These calculated values have been blurred a little, so none is exact

monoclinic HfO2 (P21/c), Y on Hf's site next to interstitial H; approximate HSE; complex binding energy for Y_Hf⁻ + H_i⁻ ⇌ (Y_Hf-H_i)²⁻ (positive means attraction): -0.26 eV
zinc blende Si0.5Ge0.5, phosphorus substituting for silicon adjacent to phosphorus substituting for silicon, ordered alloy phase; approximate HSE (remark: P_Si–P_Si(+2) can rearrange into a lower defect; P_Si–P_Si can rearrange into a lower defect; P_Si(+1) can rearrange into a lower defect); complex binding energy for EF at midgap (positive means attraction): -0.3 eV
4H-carborundum, beryllium substituting for silicon adjacent to gallium substituting for silicon; approximate HSE; complex binding energy for Be_Si⁰ + Ga_Si⁻ ⇌ (Be_Si-Ga_Si)⁻ (positive means attraction): 0.54 eV
β-Ga2O3 (C2/m), Sn on Ga's site next to Sn on Ga's site; approximate HSE; complex binding energy for neutral pair from neutral constituents (positive means attraction): 0.01 eV
rutile stannic oxide, aluminum substituting for tin adjacent to antimony substituting for tin; approximate HSE; complex binding energy for Al_Sn⁰ + Sb_Sn⁺ ⇌ (Al_Sn-Sb_Sn)⁺ (positive means attraction): -0.4 eV
monoclinic zirconium oxide (P2_1/c, monoclinic), hafnium substituting for zirconium adjacent to lanthanum substituting for zirconium; approximate HSE; complex binding energy for Hf_Zr⁰ + La_Zr⁰ ⇌ (Hf_Zr-La_Zr)⁰ (positive means attraction): 0.21 eV
zinc blende boron nitride, magnesium substituting for boron adjacent to hydrogen at an interstitial site; approximate HSE; complex binding energy for Mg_B⁰ + H_i⁺ ⇌ (Mg_B-H_i)⁺ (positive means attraction): 0.97 eV
wurtzite AlN (P63mc), Mg on Al's site next to Mg on Al's site; approximate HSE; complex binding energy for Mg_Al⁰ + Mg_Al⁰ + h⁺ ⇌ (Mg_Al-Mg_Al)⁺ (positive means attraction): 0.28 eV
corundum (aluminium oxide), magnesium substituting for aluminum adjacent to nitrogen substituting for oxygen; approximate HSE; complex binding energy for Mg_Al⁰ + N_O³⁺ ⇌ (Mg_Al-N_O)³⁺ (positive means attraction): 1.79 eV
diamond (carbon), substitutional beryllium impurity adjacent to a substitutional oxygen impurity; approximate HSE; complex binding energy for Be_C⁰ + O_C⁺ ⇌ (Be_C-O_C)⁺ (positive means attraction): 4.95 eV
zinc blende gallium(III) antimonide, antisite gallium on the antimony sublattice adjacent to antisite gallium on the antimony sublattice; approximate HSE (remark: Ga_Sb(-1) may not be converged); complex binding energy for Ga_Sb²⁻ + Ga_Sb⁻ ⇌ (Ga_Sb-Ga_Sb)³⁻ (positive means attraction): -0.32 eV
zircon-type hafnium orthosilicate, boron substituting for silicon adjacent to yttrium substituting for hafnium; approximate HSE; complex binding energy for B_Si⁰ + Y_Hf⁻ ⇌ (B_Si-Y_Hf)⁻ (positive means attraction): 0.5 eV
zinc-blende GaAs (F-43m), S on As's site next to Si on As's site; approximate HSE; complex binding energy for S_As⁺ + Si_As⁻ ⇌ (S_As-Si_As)⁰ (positive means attraction): 0.52 eV
fluorite calcium difluoride, lanthanum substituting for calcium adjacent to interstitial fluorine; approximate HSE; complex binding energy for neutral pair from neutral constituents (positive means attraction): 7.76 eV
wurtzite gallium(III) nitride, lithium substituting for gallium adjacent to silicon substituting for gallium; approximate HSE; complex binding energy for neutral pair from neutral constituents (positive means attraction): 3.18 eV
diamond cubic Si (Fd-3m), Ga on Si's site next to interstitial Li; approximate HSE; complex binding energy for neutral pair from neutral constituents (positive means attraction): 1.16 eV
alpha-quartz silicon dioxide, arsenic substituting for silicon adjacent to fluorine substituting for oxygen; approximate HSE; complex binding energy for As_Si⁻ + F_O⁻ ⇌ (As_Si-F_O)²⁻ (positive means attraction): 0.74 eV
monoclinic ordered Hf0.5Zr0.5O2 (Pc, monoclinic), titanium substituting for hafnium adjacent to hydrogen at an interstitial site, ordered alloy phase; approximate HSE; complex binding energy for neutral pair from neutral constituents (positive means attraction): 2.06 eV
cubic yttrium(III) oxide (Ia-3, cubic), hydrogen at an interstitial site adjacent to interstitial oxygen; approximate HSE; complex binding energy for H_i⁺ + O_i²⁻ ⇌ (H_i-O_i)⁻ (positive means attraction): 0.86 eV
tetragonal stannous oxide, yttrium substituting for tin adjacent to a missing tin atom; approximate HSE; complex binding energy for neutral pair from neutral constituents (positive means attraction): 1.33 eV
zincite (zinc(II) oxide), magnesium substituting for zinc adjacent to sodium substituting for zinc; approximate HSE (remark: a level of Na_Zn may be missing); complex binding energy for EF at the CBM (positive means attraction): 0.01 eV
zinc-blende ZnSe (F-43m), In on Zn's site next to interstitial H; approximate HSE; complex binding energy for neutral pair from neutral constituents (positive means attraction): 2.3 eV
cuprite (dicopper oxide), nitrogen substituting for oxygen adjacent to a missing copper atom; approximate HSE; complex binding energy for N_O⁰ + v_Cu⁻ ⇌ (N_O-v_Cu)⁻ (positive means attraction): 0.17 eV
2H-molybdenum(IV) sulfide, chlorine substituting for sulfur adjacent to niobium substituting for molybdenum; approximate HSE; complex binding energy for neutral pair from neutral constituents (positive means attraction): 1.68 eV
monoclinic indium gallium zinc oxide (P2/m, monoclinic), lithium substituting for zinc adjacent to magnesium substituting for zinc, ordered alloy phase; approximate HSE; complex binding energy for EF at midgap (positive means attraction): 0.28 eV
orthorhombic disilicon dinitride oxide (Cmc2_1, orthorhombic), aluminum substituting for silicon adjacent to antisite oxygen on the nitrogen sublattice; approximate HSE; complex binding energy for EF at the VBM (positive means attraction): 0.82 eV
rhombohedral lanthanum aluminum oxide, calcium substituting for lanthanum adjacent to magnesium substituting for aluminum; approximate HSE (remark: the host may rearrange around Ca_La–Mg_Al(+1)); complex binding energy for Ca_La⁰ + Mg_Al⁺ ⇌ (Ca_La-Mg_Al)⁺ (positive means attraction): 0.49 eV
cubic scandium(III) oxide, zirconium substituting for scandium adjacent to zirconium substituting for scandium; approximate HSE; complex binding energy for Zr_Sc⁺ + Zr_Sc⁺ ⇌ (Zr_Sc-Zr_Sc)²⁺ (positive means attraction): -0.56 eV
bixbyite In2O3 (Ia-3), Al on In's site next to Mg on In's site; approximate HSE (remark: the host may rearrange around Al_In–Mg_In(+2); the host may rearrange around Mg_In(+1)); complex binding energy for Al_In⁺ + Mg_In⁺ ⇌ (Al_In-Mg_In)²⁺ (positive means attraction): 0.28 eV
β-trisilicon tetranitride, phosphorus substituting for silicon adjacent to a missing silicon atom; approximate HSE (remark: the host may rearrange around P_Si–v_Si(+1); P_Si–v_Si can rearrange into a lower defect; v_Si can rearrange into a lower defect); complex binding energy for P_Si⁺ + v_Si⁰ ⇌ (P_Si-v_Si)⁺ (positive means attraction): 0.79 eV